* amorphous antimony-tellurium-selenium (22 at.% Sb, 38 at.% Te and 40 at.% Se): ML-r²SCAN+rVV10 (remark: a learned potential made the glass) elastic modulus (E) 19.4 GPa
* Ni14SbRh5O24 in Cmc21: ML-r²SCAN+U bulk modulus B 192 GPa
* a-SiO2/(Cs,Pr)O_x/a-HfO2 (Cs:Pr = 75:25 in the interlayer): ML-r2SCAN (remark: a learned potential made the glass; this method failed a lab check; the HfO2 is largely crystalline) ΔVt -1.847 V
* ordered Rb3CrBr3.5Cl3.5 in P4/mbm: ML-r²SCAN+U (remark: without LO-TO splitting) highest Γ-point phonon frequency 327 1/cm
* crystalline Mo3Ca/HfO2 interface: ML-r2SCAN (remark: a learned potential made the glass) work of adhesion W_ad for rigid separation 3.18 J/m2
* largely disordered HfPb on amorphous Al2O3 with 2 O/nm² between them: ML-r2SCAN (remark: a learned potential made the glass) work of adhesion W_ad for rigid separation 2.37 J/m2
* VRb2Se2S in P-1: ML-r²SCAN+rVV10 estimated electronic band gap 0.82 eV
* spinel Rh2MnO4, manganese–rhodium anti-site defect pair, charge: 0: ML-r2SCAN antisite pair formation energy (nearby sites) 1.42 eV
* C10H7N3 in P-1: ML-HSE06 estimated electronic band gap 3.17 eV
* Tl4TiTeSe3 in Pnma, (112) surface: ML-r²SCAN+rVV10 surface energy γ 0.27 J/m2
* Hf/AlGaAs2 (001) interface: ML-r2SCAN areal energy density of the interface -0.41 J/m2
* Ti3MoZn2 in P4/mmm, (001) surface: ML-RPBE hydrogen adsorption energy calculated with the RPBE functional -0.64 eV